compound & space group & theory & mean κ$_{lat}$ at 300 K with no phonon–isotope scattering (r2SCAN phonon BTE) [W/(m K)] \\
\hline
Ra$_{2}$GeS$_{2}$O$_{2}$ & #4 & ML-DFT-r2SCAN & 1.28 \\